Approximate values: calculated results with some random noise added.

In the case of SiGe (001) contacted by CaSi, the electron barrier from approximate r2SCAN with HSE06 band edges is 0.8 eV.
Evaluating the top of the highest hop in which the guest moves for diffusion of the W_Ti-V_Ti complex in tetragonal TiO₂ (titanium dioxide) (P4₂/mnm, rutile, 2- charge state) with approximate DFT-HSE06 gives about 1.76 eV.
The approximate DFT-HSE06 binding energy (positive if they attract) (Fermi level at the conduction band's bottom) for Mg on Si's site next to Ti on Si's site in beta-Si3N4 (P63/m) (remark: some electrons of Mg_Si–Ti_Si(-3) may be the host's own) is about -1.4 eV.
The short answer is that the approximate dielectric-dependent hybrid+SOC electron barrier from the first layer into the second for a KNbO₃/LaGaₓSc₁₋ₓO₃ (x = 0.5) heterostructure, coherently strained to (001)-oriented SrTiO₃ (remark: this method failed a lab check: barrier for electrons) is 4.12 eV.
For reference, the approximate HSE06+SOC hole barrier from the first layer into the second for Zn0.1875Cd0.8125Te/Hg0.6875Cd0.3125Se0.1875Te0.8125 on CdTe(001) (remark: a layer has next to no gap) is about -0.2 eV.
